Estimates only: a machine-learned model predicted what each named method would give, and no value below is a calculation or measurement. Some random noise has been added.

Applied to one B atom in place of a host Si atom at the plane of contact between amorphous Al2Mg2O5 and Si(001) (remark: an idealized interface; a learned potential made the glass), surrogate r2SCAN gives the segregation energy (final minus initial energy as the dopant leaves the semiconductor interior for the best interface site) as -0.4 eV.
Within the surrogate HSE06 approximation, the neutral complex binding energy for LaAlO3 (R-3c) containing the As-on-La substitution and the Mg_La substitutional defect as nearest neighbours takes the value about 4.1 eV.
System: an extra Sc atom between lattice sites immediately neighbouring a substitutional In atom in Si; functional: surrogate HSE06; pairing energy (isolated neutral defects minus neutral pair, positive if bound): about 1.9 eV.
The value we adopt for the surrogate r2SCAN segregation energy (minimum dopant energy over interface sites minus its energy within the semiconductor) of Be on the Ge sublattice at the Sb/Ge(110) interface (remark: an idealized interface) is about -0.37 eV.
In this work, the dopant segregation energy (best interface site relative to the semiconductor interior, negative if the interface is preferred) for N substituting for Si at the plane of contact between Cr3Si and SiGe(001) (remark: an idealized interface) at the surrogate r2SCAN level is -2.97 eV.
